Neural-network predictions (not first-principles results)

Compound & Symmetry & System & Theory & Remark & Defect formation energy E^f for a mid-gap Fermi level [eV] \\
\hline
baylissite (K$_2$Mg(CO$_3$)$_2$·4H$_2$O) & - & K-site vacancy, in the growth that favours it most & ML-r²SCAN with HSE06 band edges & further charges may be stable & 0.12 \\
Sr$_3$As$_4$ & No. 43 & O atom occupying an As lattice site, in the growth that favours it most & ML-r²SCAN+rVV10 with HSE06 band edges & further charges may be stable & 1.90 \\
Ta$_4$Co$_5$As$_5$ & No. 82 & As-on-Ta antisite, in the growth that favours it most & ML-r²SCAN with HSE06 band edges & further charges may be stable & 1.18 \\
BiSc(BO$_3$)$_2$ & No. 148 & N atom occupying an O lattice site, in the growth that favours it most & ML-r²SCAN with HSE06 band edges & further charges may be stable & 2.55 \\